Surrogate-model predictions

Li at a site normally held by Si and an interstitial Ni atom on neighbouring sites in c-Si was studied in ML-estimated HSE06 (remark: shallow levels aren't counted), where its ε(+1/0) above the valence band maximum equals 0.15 eV.
Within ML-estimated HSE06, Ga on Al's site next to La on Al's site in wurtzite AlN (remark: shallow levels aren't counted) is found to have a thermodynamic +1/0 level above the valence band of 0.57 eV.
A Cu interstitial beside interstitial Be in zinc-blende GaP was studied in ML-predicted HSE06 (remark: shallow levels aren't counted), where its +3/+1 level relative to the VBM equals 0.67 eV.
Within ML-HSE06, Nb substituting for Ga in the first coordination shell of interstitial K in zinc-blende GaAs (remark: shallow levels aren't counted) is found to have a ε(+3/+2) above the valence band maximum of 0.11 eV.
The Sn_Al-Ta_Al complex in α-Al2O3 was studied in estimated HSE06 (remark: shallow levels aren't counted), where its position of the +3/+2 level above the VBM equals 4.16 eV.
The nearest-neighbour pair of Y at a site normally held by Hf and interstitial N in monoclinic HfO2 in P21/c was studied in ML-HSE06 (remark: shallow levels aren't counted), where its energy of the -1/-2 transition above the valence band top equals 2.86 eV.
Within surrogate HSE06, Cu at an interstitial site adjacent to one C atom in place of a host Al atom in rhombohedral LaAlO3 in R-3c (remark: shallow levels aren't counted) is found to have a location of ε(0/-2) above the valence band edge of 4.72 eV.
Within surrogate HSE06, a complex of Ga at a site normally held by Hf and Ge at a site normally held by Hf at nearest-neighbour separation in HfZrO4 in Pc (an ordered alloy) (remark: shallow levels aren't counted) is found to have a position of the +1/0 level above the VBM of 0.7 eV.